ML estimates for known or invented materials (not calculations):

With ML-r2SCAN meta-GGA, we obtain for AgAl3La3Sn3Th5 [Amm2, orthorhombic] a volume of 29 Å³/atom.
Calculations on La2Rh3Sb4Te [P-4m2, tetragonal] with ML-r2SCAN meta-GGA yield a figure of merit ρλ along the optimal transport axis of 18 ×10⁻¹⁶ Ω m².
With ML-r2SCAN meta-GGA, we obtain for Ba3W2As4 [Cmmm] an energy of cohesion of 4.4 eV atom⁻¹.
Calculations on CaMgZnHgF8 [I4/mmm] with ML-r2SCAN shifted to the HSE06 gap yield an ideal solar cell efficiency η (thickness L = 0.5 μm, direct absorption) of 0 %.